Estimates for ideal, clean interfaces

ML-r²SCAN+rVV10 gives Fd-3m ZrMo2(110) on Fm-3m YH2(110) a work of separation of 2.7 J/m².
ML-r²SCAN+rVV10 gives the α-Pt2Si (100)/monoclinic Ni3Sn4 (001) interface a work of separation of 2.6 J/m².
ML-r²SCAN+rVV10 gives the hexagonal AlN (10-10)/tetragonal RbAlF4 (100) interface a work of separation of 1.2 J/m².
ML-r²SCAN+rVV10 predicts that the cubic Nb3Ge (100)/cubic ZrMo2 (100) interface has a work of separation of 5.6 J/m².
ML-r²SCAN+rVV10 predicts that the cubic ScPt (111)/tetragonal K2PdCl4 (111) interface (remark: this method failed a lab check: work of separation) has a work of separation of 2 J/m².
ML-r²SCAN+rVV10 predicts that the L12 ThRh3 (110)/orthorhombic YGe3 (010) interface has a work of separation of 4.5 J/m².
ML-r²SCAN+rVV10 gives P213 CoSi(100) on P3121 B2O3(01-11) (remark: this method failed a lab check: work of separation) a work of separation of 0.3 J/m².
ML-r²SCAN+rVV10 gives Fm-3m CaTe(100) on Immm LiC(011) a work of separation of 0.5 J/m².
ML-r²SCAN+rVV10 gives Pbca HfO2(010) on P-31m CaSb2O6(10-12) a work of separation of 1.7 J/m².
ML-r²SCAN+rVV10 predicts that I-42d CuInS2(101) on I-42d CuGaSe2(101) has a work of separation of 1.1 J/m².
ML-r²SCAN+rVV10 predicts that the L12 CuAu3 (100)/tetragonal Ga2Te5 (101) interface (remark: this method failed a lab check: work of separation) has a work of separation of 1.4 J/m².
ML-r²SCAN+rVV10 predicts that Pmmn TaNi3(001) on P-3m1 Ta2C(01-11) has a work of separation of 4.1 J/m².
ML-r²SCAN+rVV10 predicts that the hexagonal Tc (0001)/hexagonal VB2 (10-12) interface has a work of separation of 4.7 J/m².
ML-r²SCAN+rVV10 gives the trigonal PtSe2 (0001)/α-Bi2Ti4O11 (20-1) interface (remark: this method failed a lab check: work of separation) a work of separation of 0.3 J/m².
ML-r²SCAN+rVV10 gives the orthorhombic InSbS3 (001)/orthorhombic GeSe (100) interface a work of separation of 0.3 J/m².
ML-r²SCAN+rVV10 predicts that a film of Be (0001) on B-terminated aluminium diboride-type ZrB2 (0001) (remark: this method has passed no lab check, and failed one on pairs that react) has a work of separation of 4 J/m².
ML-r²SCAN+rVV10 gives the hexagonal Ti (10-10)/orthorhombic SiSe2 (100) interface (remark: this method failed a lab check: work of separation) a work of separation of 2.5 J/m².
ML-r²SCAN+rVV10 predicts that the cubic TaN (100)/tetragonal Sr2Nb5O9 (001) interface has a work of separation of 1.2 J/m².
ML-r²SCAN+rVV10 predicts that the hexagonal Hf (10-11)/brownmillerite Ba2In2O5 (100) interface (remark: this method failed a lab check: work of separation) has a work of separation of 4.4 J/m².
ML-r²SCAN+rVV10 gives the trigonal Ti3O (0001)/C15 NdMg2 (111) interface a work of separation of 2.8 J/m².
ML-r²SCAN+rVV10 predicts that the WC-type ZrTe (10-11)/cubic Si (111) interface (remark: this method failed a lab check: work of separation) has a work of separation of 2.6 J/m².
ML-r²SCAN+rVV10 predicts that Fm-3m Rh(100) on P-421m BaTe3(001) (remark: this method failed a lab check: work of separation) has a work of separation of 2.3 J/m².
ML-r²SCAN+rVV10 gives I-42m Ag2ZnSnS4(001) on Pnma Ba3GeO(010) a work of separation of 1.1 J/m².
ML-r²SCAN+rVV10 predicts that P213 PdGa(111) on Pm-3n W(100) has a work of separation of 4.4 J/m².
ML-r²SCAN+rVV10 gives the C15 MgCu2 (111)/orthorhombic V6Si5 (110) interface a work of separation of 3.3 J/m².
ML-r²SCAN+rVV10 predicts that Cmcm ScGe2(001) on P42/mnm MnF2(101) (remark: this method failed a lab check: work of separation) has a work of separation of 1.2 J/m².
ML-r²SCAN+rVV10 gives the hexagonal VB2 (10-12)/cubic ZnS (100) interface (remark: this method failed a lab check: work of separation) a work of separation of 2.1 J/m².
ML-r²SCAN+rVV10 gives P-31c Ti6O(0001) on I4/mcm RbN3(001) (remark: this method failed a lab check: work of separation) a work of separation of 2.5 J/m².
ML-r²SCAN+rVV10 predicts that the cubic CoAl (110)/cubic SrS (100) interface (remark: this method failed a lab check: work of separation) has a work of separation of 0.8 J/m².
ML-r²SCAN+rVV10 predicts that the monoclinic Sr2Ru3O10 (100)/orthorhombic PtF4 (100) interface (remark: this method failed a lab check: work of separation) has a work of separation of 0.9 J/m².
ML-r²SCAN+rVV10 gives P63/mmc PtSn(10-11) on P63mc BeO(10-10) (remark: this method failed a lab check: work of separation) a work of separation of 0.8 J/m².
ML-r²SCAN+rVV10 gives Fddd RuGa2(010) on P63mc BeO(11-20) a work of separation of 0.5 J/m².